Machine-learning estimates, not calculations

Task: estimate the surrogate HSE06 result for a lutetium atom occupying an aluminum site paired with substitutional tellurium on the oxygen sublattice in α-Al2O3 [R-3c] (remark: shallow levels aren't counted).
Answer: position of the +2/+1 level above the VBM 1.87 eV

Task: estimate the ML-estimated HSE06 result for In on Zr's site next to interstitial F in monoclinic ZrO2 (remark: shallow levels aren't counted).
Answer: position of the 0/-2 level above the VBM 1.69 eV

Q: What does estimated HSE06 give for the La_Hf-V_Hf pair in hafnon, HfSiO4 (remark: shallow levels aren't counted)?
A: The transition level above valence band (0/-1) is 1.31 eV.

Q: What does ML-HSE06 give for the Ti-on-Mg substitution and the As-on-O substitution on neighbouring sites in rock-salt MgO (remark: shallow levels aren't counted)?
A: The transition level above valence band (0/-1) is 5.67 eV.

Task: estimate the ML-estimated HSE06 result for the 1NN complex of one Ag atom in place of a host La atom with an empty O lattice site in rhombohedral LaAlO3 [R-3c] (remark: shallow levels aren't counted).
Answer: position of the -1/-2 level above the VBM 4.09 eV

Task: estimate the ML-predicted HSE06 result for Mn on Ge's site next to S on O's site in α-quartz GeO2 (remark: shallow levels aren't counted).
Answer: position of the +3/+2 level above the VBM 0.78 eV

Q: What does estimated HSE06 give for substitutional Hf on the W sublattice paired with Nb in place of one W atom in 2H-WSe2 [P63/mmc] (remark: shallow levels aren't counted)?
A: The transition level above valence band (0/-1) is 0.14 eV.

Q: What does ML-HSE06 give for the B_In-Ca_In pair in bixbyite In2O3 (remark: shallow levels aren't counted)?
A: The energy of the 0/-1 transition above the valence band top is 1.23 eV.

Q: What does estimated HSE06 give for a complex of a S atom occupying a C site and Sc replacing a C atom in 4H-SiC (remark: shallow levels aren't counted)?
A: The transition level for 0/-1 relative to the VBM is 3.01 eV.

Q: What does ML-predicted HSE06 give for a complex of Mo on the Hf site and Sc at a Hf site in baddeleyite-type HfO2 (remark: shallow levels aren't counted)?
A: The E(-1/-2) − E_VBM is 4.8 eV.

Task: estimate the ML-HSE06 result for the Ag_In-Ge_In complex in InGaZnO4 [P2/m] (an ordered alloy) (remark: shallow levels aren't counted).
Answer: +1/0 ionization level above the VBM 0.47 eV

Q: What does ML-HSE06 give for the nearest-neighbour pair of Ag at a site normally held by Zn and an interstitial Be atom in wurtzite ZnO (remark: shallow levels aren't counted)?
A: The energy of the +2/+1 transition above the valence band top is 0.03 eV.

Q: What does ML-estimated HSE06 give for P substituting for O next to a Li atom at an interstitial site in α-quartz SiO2 (remark: shallow levels aren't counted)?
A: The transition level for +1/0 relative to the VBM is 2.83 eV.

Task: estimate the ML-estimated HSE06 result for B on Ga's site next to Ni on Ga's site in β-Ga2O3 (remark: shallow levels aren't counted).
Answer: 0/-1 ionization level above the VBM 1.6 eV

Task: estimate the surrogate HSE06 result for the nearest-neighbour configuration of O on the N sublattice and the Sb_B substitutional defect in c-BN (remark: shallow levels aren't counted).
Answer: +3/+2 ionization level above the VBM 1.77 eV

Task: estimate the surrogate HSE06 result for Ag in place of one In atom paired with O on the P site in zinc-blende InP (remark: shallow levels aren't counted).
Answer: (0/-1) level measured from the valence band maximum 0.26 eV

Q: What does ML-HSE06 give for Si at a site normally held by O in the first coordination shell of Al at a site normally held by Ti in rutile TiO2 (remark: shallow levels aren't counted)?
A: The E(+3/+1) − E_VBM is 2.66 eV.

Q: What does surrogate HSE06 give for Sn on La's site next to Y on La's site in hexagonal La2O3 (remark: shallow levels aren't counted)?
A: The +1/-1 level, VBM-referenced is 3.63 eV.

Task: estimate the surrogate HSE06 result for Re at a Zn site paired with a Li atom at an interstitial site in ZnTe [F-43m] (remark: shallow levels aren't counted).
Answer: (+2/+1) level measured from the valence band maximum 0.74 eV

Task: estimate the ML-HSE06 result for the F_O-Ni_i complex in orthorhombic Si2N2O (remark: shallow levels aren't counted).
Answer: transition level for +1/-1 relative to the VBM 3.79 eV

Task: estimate the surrogate HSE06 result for a S vacancy beside substitutional Te on the S sublattice in zinc-blende ZnS (remark: shallow levels aren't counted).
Answer: ε(0/-1) referenced to the valence band edge 3.03 eV

Q: What does estimated HSE06 give for Li on Si's site next to Mg on Si's site in β-Si3N4 (remark: shallow levels aren't counted)?
A: The -2/-3 charge-state transition energy above the VBM is 2.35 eV.

Task: estimate the ML-estimated HSE06 result for a nearest-neighbor pair of substitutional Nb on the W sublattice and Al in place of one W atom in 2H-WS2 [P63/mmc] (remark: shallow levels aren't counted).
Answer: energy of the -3/-4 transition above the valence band top 1.51 eV

Task: estimate the ML-predicted HSE06 result for substitutional Fe on the Si sublattice next to Na replacing a Si atom in zircon (ZrSiO4) (remark: shallow levels aren't counted).
Answer: transition level above valence band (0/-1) 1.55 eV